A fitted model's guesses for known or invented materials (not calculations):

Q: What does ML-HSE06 give for Fe on Sn's site in TiSnO4 in Cm (remark: further charges may be stable)?
A: The transition level ε(0/1-) measured down from the CBM is 2.70 eV.

Q: What does ML-r²SCAN+rVV10 give for CaSb2Te4 in P1 (at 300 K)?
A: The % of heat-carrying phonon scattering from 4ph processes is 8.9.

Task: estimate the ML-r²SCAN+rVV10 result for Ag2Br2Cl in Cmmm.
Answer: interband ε_2 at 3 eV 0.478

Q: What does ML-r²SCAN+U give for W2NiO6 in Pmn21, No. 31?
A: The elastic modulus c33 is 316 GPa.

Task: estimate the ML-r²SCAN+rVV10 result for Bi2Te3 in Pnma, No. 62.
Answer: magnetic moment 0.000 μB per atom

Q: What does ML-r2SCAN give for PtZnScGe in Pmmm, No. 47?
A: The interband ε_2 at 0.75 eV is 31.9.

Q: What does ML-r2SCAN give for Sr4RhPd in C2/c?
A: The elastic modulus c66 is 13.2 GPa.

Task: estimate the ML-r²SCAN+U shifted to the HSE06 gap result for NaO8 in R-3m, No. 166.
Answer: estimated absorption edge offset above E_g 0.061 eV